- SnPBr (space group P41): ML-HSE06 estimated smallest direct band-gap energy Eg,dir 1.93 eV